tetragonal TaVMo6 [No. 123] by ML-PBEsol → phonon-limited resistivity at 300 K 5.4 μΩ cm
orthorhombic Pr3Ge4Sn4 [No. 71] by ML-r²SCAN → phonon-limited resistivity at 300 K 52 μΩ cm
NaCaHf6Ta3C15 [P21/m] by ML-r²SCAN → phonon-limited resistivity at 300 K 43.4 μΩ cm
orthorhombic C3Pd4Sn11 [No. 38] by ML-r²SCAN → phonon-limited resistivity at 300 K 42.3 μΩ cm
orthorhombic Y3Al10Ge6B10 [No. 71] by ML-r²SCAN → phonon-limited resistivity at 300 K 25.4 μΩ cm
triclinic LiTa3S6 [No. 1] by ML-r²SCAN → phonon-limited resistivity at 300 K 121 μΩ cm
monoclinic La3PSe2 [No. 15] by ML-PBEsol + spin-orbit coupling → phonon-limited resistivity at 300 K 19.9 μΩ cm
tetragonal VRhIrZn [No. 99] by ML-r²SCAN → phonon-limited resistivity at 300 K 23.2 μΩ cm
cubic Te2ZnGa [No. 225] by ML-r²SCAN → phonon-limited resistivity at 300 K 38.8 μΩ cm
tetragonal TiVSi [No. 129] by ML-PBEsol + spin-orbit coupling → phonon-limited resistivity at 300 K 21.0 μΩ cm
Ti12ZnIn3 [P4/mmm] by ML-r²SCAN → phonon-limited resistivity at 300 K 78 μΩ cm
NiPd3Sb8 [P2/m] by ML-r²SCAN → phonon-limited resistivity at 300 K 21.6 μΩ cm
tetragonal Ni5SnS [No. 123] by ML-r²SCAN → phonon-limited resistivity at 300 K 32.4 μΩ cm
monoclinic RhAuSn2 [No. 12] by ML-r²SCAN → phonon-limited resistivity at 300 K 17.0 μΩ cm
cubic AgRh2Si2 [No. 200] by ML-r²SCAN → phonon-limited resistivity at 300 K 31.2 μΩ cm
hexagonal Cs2KYb3S6 [No. 194] by ML-r²SCAN → phonon-limited resistivity at 300 K 68 μΩ cm
rhombohedral Sc5SbS4 [No. 166] by ML-r²SCAN → phonon-limited resistivity at 300 K 57 μΩ cm
orthorhombic La3Ta6Nb2B9S19 [No. 62] by ML-r²SCAN → phonon-limited resistivity at 300 K 88 μΩ cm
orthorhombic CaNiPt3B [No. 65] by ML-r²SCAN → phonon-limited resistivity at 300 K 21.0 μΩ cm
orthorhombic V12FeSi3 [No. 47] by ML-PBEsol → phonon-limited resistivity at 300 K 106 μΩ cm
orthorhombic Sc5HfPt6 [No. 71] by ML-r²SCAN → phonon-limited resistivity at 300 K 18.0 μΩ cm
ScV2C3 [Pmmm] by ML-r²SCAN → phonon-limited resistivity at 300 K 52 μΩ cm
hexagonal TmTa2B6 [No. 191] by ML-r²SCAN → phonon-limited resistivity at 300 K 9.3 μΩ cm
tetragonal LaCuPO [No. 129] by ML-PBEsol → phonon-limited resistivity at 300 K 41.9 μΩ cm
monoclinic Nb8GaC4 [No. 12] by ML-r²SCAN → phonon-limited resistivity at 300 K 80 μΩ cm
NaTl-type LiGa by ML-PBEsol → phonon-limited resistivity at 300 K 33.4 μΩ cm
Ba9Ti2Zn3SnPd2 [P3m1] by ML-r²SCAN → phonon-limited resistivity at 300 K 169 μΩ cm
Mg3Pt2 [Pn-3m] by ML-r²SCAN → phonon-limited resistivity at 300 K 8.0 μΩ cm
cubic Be [No. 223] by ML-PBEsol + spin-orbit coupling → phonon-limited resistivity at 300 K 7.2 μΩ cm
orthorhombic La6CoSn2 [No. 38] by ML-r²SCAN → phonon-limited resistivity at 300 K 263 μΩ cm
orthorhombic Hf4Re2Pd2AuN6 [No. 63] by ML-r²SCAN → phonon-limited resistivity at 300 K 49 μΩ cm
triclinic Ca2FeCu15Hg [No. 2] by ML-r²SCAN → phonon-limited resistivity at 300 K 14.6 μΩ cm